Predictions of a model fitted to DFT for possibly hypothetical materials

SrCu8P4 [I4/m] | ML-r²SCAN | daylight transmission at 10 nm thickness 33 %
orthorhombic Rh$_{2}$PtPdZr$_{4}$Hf$_{4}$ [Pmm2, orthorhombic] | ML-r²SCAN | daylight transmission at 10 nm thickness 21 %